Q: What does ML-r²SCAN give for Ag15HfPu7K15S31 (P-1)?
A: The formation energy per atom is -1.23 eV per atom.

Task: estimate the ML-BEEF-vdW, on RPBE's structures result for the (201) surface of Si3O4 (Cmmm).
Answer: BEEF-vdW adsorption energy of CO -0.78 eV